Estimated by a model fitted to DFT

Compound, Functional, Remark, Work of separation [J/m²]
P3121 Se(10-10) on R-3c AlF3(10-11), surrogate r²SCAN+rVV10, -, 0.2
I4/mmm Ba4As2O(001) on Ia-3 Lu2O3(100), surrogate r²SCAN+rVV10, -, 1.5
R-3m Pt2Te3(0001) on Pm-3n V3Sn(100), surrogate r²SCAN+rVV10, -, 1.9
Na(110)/TaSi2(11−21) interface, surrogate r²SCAN+rVV10, "this method has passed no lab check, and failed one on pairs that react", 1.3
Cmme Pb2OClF(010) on P63/mmc Al5C3N(0001), surrogate r²SCAN+rVV10, -, 0.3
R-3m KNdS2(0001) on P-6m2 GaSe(0001), surrogate r²SCAN+rVV10, -, 0.2
P63/mmc Hf(0001) on P4/nmm SrTiN2(001), surrogate r²SCAN+rVV10, this method failed a lab check: work of separation, 1.6
P63/mmc Cr2AlC(0001) on Pm-3m RuAl(110), surrogate r²SCAN+rVV10, -, 5.6
I4/mmm TaNi2(110) on R-3m RbYS2(10-14), surrogate r²SCAN+rVV10, this method failed a lab check: work of separation, 1.3
Mo(110)/WSi-terminated W5Si3(110) interface, surrogate r²SCAN+rVV10, "this method has passed no lab check, and failed one on pairs that react", 4.9
Pnna GeAsSe(001) on I-4 ZnGa2S4(100), surrogate r²SCAN+rVV10, -, 0.2
TiN(001)/HfGeO4(112) interface, surrogate r²SCAN+rVV10, this method failed a lab check: a work of adhesion's change between two substrates, 2.3
I41/a HfGeO4(001) on Pnma PbBr2(100), surrogate r²SCAN+rVV10, -, 0.4
Im-3m Cs(110) on Pm-3m HfRu(100), surrogate r²SCAN+rVV10, -, 1.1
Pmmn Cu3Al(100) on I4/mcm Mo5Si3(110), surrogate r²SCAN+rVV10, -, 3.5
P63/mmc Zr(0001) on Pnma YScO3(001), surrogate r²SCAN+rVV10, this method failed a lab check: work of separation, 2.3